Estimated by a model fitted to DFT

surrogate r2SCAN+rVV10 predicts that the AlB₂(10-11) (P6/mmm)/Co(10-10) (P6₃/mmc) interface has a work of separation of 4.2 J/m². surrogate r2SCAN+rVV10 gives the LuIr₂(111) (Fd-3m)/NdPt₂(111) (Fd-3m) interface a work of separation of 4.7 J/m².